tetragonal Au<sub>2</sub>Ga<sub>14</sub>Ta<sub>6</sub>Ca<sub>7</sub> in I4/mmm, neutral gallium monovacancy (V<sub>Ga</sub>), Ga-rich growth conditions by ML-DFT (r2SCAN) -> formation enthalpy 1.63 eV
monoclinic C<sub>2</sub>H<sub>6</sub>OSi in P2<sub>1</sub>/c by ML-r2SCAN+rVV10 -> G-modulus 5.5 GPa
Tb (10-10) [P6<sub>3</sub>/mmc] on a GeO<sub>2</sub> (100) [P4<sub>2</sub>/mnm] substrate by ML-r2SCAN+rVV10 (remark: this method failed a lab check) -> work per unit area to separate the interface into two free surfaces 4.89 J/m^2
rhombohedral InPd<sub>3</sub>Mg<sub>3</sub> in R-3m, Mg and Pd on each other's sites, charge: 0 by ML-DFT (r2SCAN) -> antisite pair formation energy (nearby sites) 1.03 eV
PdS<sub>2</sub> monolayer supported on Y (0001) by ML-r2SCAN+rVV10 -> unrelaxed work of adhesion 6.06 J/m^2
rhombohedral PtS<sub>2</sub> in R-3m, (0001) facet, from the bulk band edges by ML-r2SCAN+rVV10 -> IP 6.21 eV
monoclinic AlNb<sub>4</sub>Ti in P2<sub>1</sub>/m, (0 1 1) facet by an ML model of the study of adsorption in HSE06+D4 (starting from r2SCAN's structures) -> energy of adsorption of sulfur from D4-corrected HSE06 -3.71 eV
hexagonal CrSb<sub>3</sub>O<sub>9</sub> in P-6c2, (10-12) facet by ML-r2SCAN+U -> IP 6.34 eV
Pnma CaZrO3(010) on I4122 CdAs2(110) by ML-r2SCAN+rVV10 (remark: this method failed a lab check) -> work per unit area to separate the interface into two free surfaces 0.84 J/m^2
orthorhombic SrSbS<sub>2</sub>F in Pca2<sub>1</sub> by ML-r2SCAN+rVV10 -> predicted bandgap 1.08 eV
Y4Hf2Cr3C9 in Cm by ML-PBEsol + spin-orbit coupling -> electrical resistivity at 300 K 116 micro-ohm cm
amorphous SiO2/HfO2 with an oxide layer of 50% Ce and 50% U by ML-DFT (r2SCAN) (remark: a learned potential made the glass; this method failed a lab check; the HfO2 is largely crystalline) -> threshold voltage shift -0.389 V
Co8CrTi4Si16O51 in P1 by ML-r2SCAN+U -> enthalpy of formation -2.69 eV atom⁻¹
orthorhombic Y<sub>7</sub>La<sub>14</sub>As<sub>3</sub>P<sub>15</sub> in Cmmm by ML-DFT (r2SCAN) -> bulk modulus B<sub>0</sub> 75 GPa
Mg<sub>0.4</sub>Ti<sub>0.33</sub>Ta<sub>0.2</sub>Si<sub>0.07</sub>O<sub>1.7</sub> glass by an ML model of a learned potential -> density ρ 4.74 g/cm³
orthorhombic MnRa<sub>2</sub>TeO<sub>6</sub> in Cmm2, (1 0 0) facet, from the bulk band edges by ML-hybrid DFT (HSE06) -> IP 3.65 eV
Cu (001) coating on Si<sub>2</sub>N<sub>2</sub>O (010) by ML-r2SCAN+rVV10 (remark: this method failed a lab check) -> reversible work per unit area to separate the interface into two free surfaces 1.86 J/m^2
monoclinic Ti<sub>3</sub>GaTl<sub>9</sub>O<sub>12</sub> in P2<sub>1</sub> by ML-DFT (r2SCAN) -> enthalpy of formation -1.79 eV atom⁻¹
monoclinic Be<sub>4</sub>Sr<sub>3</sub>Ge<sub>4</sub>B<sub>4</sub>O<sub>21</sub> in P2<sub>1</sub> by ML-DFT (r2SCAN) -> optical permittivity ε<sub>opt</sub> 3.00
hexagonal HfLa<sub>3</sub>Sb<sub>5</sub> in P6<sub>3</sub>/mcm, (10-10) facet by ML-r2SCAN+rVV10 -> surface formation energy 0.78 J/m^2
La<sub>2</sub>O<sub>2</sub>S (0001) [P-3m1] covered by ZnSnAs<sub>2</sub> (101) [I-42d] by ML-r2SCAN+rVV10 with HSE06 band edges -> valence band offset of ZnSnAs<sub>2</sub> with respect to La<sub>2</sub>O<sub>2</sub>S 1.70 eV
Y<sub>2</sub>C<sub>3</sub> (110) [I-43d] contact on Ag<sub>2</sub>ZnSnS<sub>4</sub> (110) [I-42m] by ML-r2SCAN+rVV10 with HSE06 band edges (remark: this method failed a lab check) -> n-SBH 0.15 eV
CuInSiS4 in I-4, Ir on Cu's site, in the growth that favours it most by ML-r2SCAN with HSE06 band edges (remark: further charges may be stable) -> formation energy for E<sub>F</sub> in the middle of the band gap 2.70 eV
monoclinic Ta<sub>2</sub>CaO<sub>6</sub> in C2/m, for T = 300 K by ML-DFT (r2SCAN) -> lattice contribution to thermal conductivity in the isotopically pure limit 7.8 W/m·K